Surrogate-model predictions

{"formula": "ZrO2", "sg": "P42/nmc", "case": "migration of interstitial Ti, tetragonal, charge +2", "xc": "ML-estimated HSE06", "migration barrier [eV]": 1.91}
{"formula": "SiC", "sg": "F-43m", "case": "K_C–V_C pair [+1], 3C", "xc": "ML-estimated HSE06", "rate-limiting migration barrier [eV]": 5}